Estimated by a model fitted to DFT

With estimated HSE, we obtain for Ga-site Ca complexed with Ga-site Hf in wurtzite GaN (P63mc) (remark: shallow levels aren't counted) an ε(+/0) − Ev of 0.15 eV.
Calculations on C on O's site next to Mo on Y's site in cubic Y2O3 (Ia-3) with ML-estimated HSE (remark: shallow levels aren't counted) yield an ε(5+/3+) − Ev of 2.04 eV.
Calculations on Sb on B's site next to interstitial Cl in cubic BAs (F-43m) with estimated HSE (remark: shallow levels aren't counted) yield an ε(0/−) − Ev of 1.71 eV.
Calculations on Zr-site As complexed with Zr-site Y in baddeleyite (ZrO2) with ML-HSE (remark: shallow levels aren't counted) yield an ε(+/0) − Ev of 0.53 eV.
With ML-HSE, we obtain for Re on Ga's site next to S on As's site in zinc-blende GaAs (F-43m) (remark: shallow levels aren't counted) an ε(+/0) − Ev of 0.88 eV.
Calculations on Si-site F complexed with Cu at an interstitial site in 4H-SiC (P63mc) with ML-estimated HSE (remark: shallow levels aren't counted) yield an ε(+/0) − Ev of 1.4 eV.
With ML-predicted HSE, we obtain for Hf-site Mn complexed with Hf-site Ta in ZrHfO4 (Pc) (ordered alloy phase) (remark: shallow levels aren't counted) an ε(−/2−) − Ev of 4.71 eV.
With ML-predicted HSE, we obtain for Hf on Si's site next to Y on Si's site in β-Si3N4 (P63/m) (remark: shallow levels aren't counted) an ε(+/0) − Ev of 0.31 eV.